ML estimates for possibly hypothetical materials (not first-principles results):

Dy (0001)/CsICl2 (01-12) junction by ML-r2SCAN+rVV10 (remark: this method failed a lab check) -> interfacial work of separation 2.80 J/m2
Ir (111) on OsO2 (101) by ML-r2SCAN+rVV10 (remark: this method failed a lab check) -> interfacial work of separation 2.48 J/m2
Zr2B (Pnma) by ML-DFT (r2SCAN) (remark: without LO-TO splitting) -> maximum zone-center phonon frequency (no LO-TO splitting) 521 cm-1
Cu2Mg9Zn14Te24 (Pm) by ML-r2SCAN+rVV10 -> isotopically pure average lattice thermal conductivity at 300 K (r2SCAN, BTE) 4.6 W/m·K
hexagonal MoS2 (0001)/CaNb2O4 (010) junction by ML-r2SCAN+rVV10 (remark: this method failed a lab check) -> interfacial work of separation 0.90 J/m2
Sn3H4Pd12Pb (Pm-3m), (110) surface by ML-RPBE -> ΔE_O (RPBE) 0.94 eV
RhFeCo6(112) (P4/mmm) by ML-DFT (r2SCAN) -> WF 4.97 eV
Ca4Y3Zn2Ru4O17 (P4mm), (106) surface by ML-DFT (r2SCAN) -> WF 3.90 eV
Al8CuPt10W(110) (P4/mmm) by ML-DFT (r2SCAN) -> E_ads(H) from r2SCAN -0.72 eV
CdCu3MoN11 (C2/m), (11-1) surface by ML-DFT (r2SCAN) -> ionization potential (IP) 4.99 eV
Y6Mg23P (Fm-3m), neutral P vacancy, P-rich by ML-DFT (r2SCAN) -> energy of formation 3.85 eV
Hf2ZrGa3Pt10(111) (P4/mmm) by ML-DFT (r2SCAN) -> surface energy per unit area 1.78 J/m2
Fm-3m CeO2(110) on P63/mmc InGaO3(0001) by ML-r2SCAN+rVV10 with HSE06 band edges -> valence band lineup (CeO2 measured from InGaO3) 0.66 eV
Tl3BiSc2Te6 (P21/c) by ML-DFT (r2SCAN) -> isotopically pure average lattice thermal conductivity at 300 K (r2SCAN, BTE) 0.51 W/m·K
Ca3PbSe4 (Pm-3m) by ML-r2SCAN+rVV10 -> formation energy -1.91 eV atom⁻¹
KSm(SO4)2 (R-3) by ML-DFT (r2SCAN) -> effective mass of holes 9.2 m_0
silver containing dissolved potassium at 800 kelvin by ML-DFT (r2SCAN) -> grain boundary segregation free energy -0.79 eV
Al2SbAs (Pna21) by ML-r2SCAN+rVV10 -> formation energy -0.40 eV atom⁻¹
InFe2Re2F15 (P6322) by ML-r2SCAN+U -> modulus of rigidity (G) 17.3 GPa
padmaite (BiPdSe) by ML-DFT (r2SCAN) -> intrinsic resistivity at 300 K 48 μΩ cm
AlInN2 (010) [wurtzite (10-10)]/AlGaN2 (100) [wurtzite (11-20)] heterojunction by ML-r2SCAN+rVV10 with HSE06 band edges -> valence band lineup (AlInN2 measured from AlGaN2) 0.35 eV
PtTe (0001)/Si (110) junction, fit 2 by ML-r2SCAN+rVV10 (remark: this method failed a lab check) -> interfacial work of separation 1.08 J/m2
Hg2GeS4 (I-4) by ML-DFT (r2SCAN) -> total (electronic + ionic) dielectric constant 15.8
SrSnxTi1−xO3 (x = 0.25)/LaGaxSc1−xO3 (x = 0.25) grown on NdScO3(001) by an ML model of a dielectric-dependent hybrid with spin–orbit coupling (remark: this method failed a lab check) -> conduction band lineup (LaGa0.25Sc0.75O3 measured from SrSn0.25Ti0.75O3) 2.64 eV